ML estimates for materials that may not exist:

* Cu₄ZnAl₅ in P3̄m1: ML-DFT (r2SCAN) predicted bandgap energy 0.00 eV
* amorphous Sr65Sc24Sb11 oxide: an ML model of a learned potential ρ_mass 4.22 g/cc